A fitted model's guesses for known or invented materials (not calculations)

ML-r²SCAN and r²SCAN+rVV10 gives orthorhombic Y₃Al₁₂Ag₁₅Sb₈Te₁₈ (Immm, #71) a static k value of 16.0.
ML-r²SCAN+rVV10 predicts that orthorhombic LaCdSiO₄F (Fddd, #70) has an estimated bandgap of 3.84 eV.